Estimated by a model fitted to DFT

BN [F-43m], Be on B's site next to Ca on B's site
functional: ML-predicted HSE06
remark: shallow levels aren't counted
(2-/-) thermodynamic transition level above the valence band edge: 2.41 eV

2H-molybdenum disulphide [P6_3/mmc], pair made of an aluminum-on-molybdenum substitution and a phosphorus-on-sulfur substitution
functional: ML-predicted HSE06
remark: shallow levels aren't counted
(2-/-) thermodynamic transition level above the valence band edge: 0.54 eV